Surrogate-model predictions

When the Al (001)–Mo-terminated MoB2 (0001) (rhombohedral MoB2 structure) interface is calculated with ML-estimated r2SCAN+rVV10 (remark: this method has passed no lab check, and failed one on pairs that react), the work of separation is 4.4 J/m².

We ran ML-estimated r2SCAN+rVV10 on P4/mmm PdHg (110)/C2/c Bi2Se3O10 (11-1) (remark: this method failed a lab check: work of separation) and found that its work of separation is 0.53 J/m².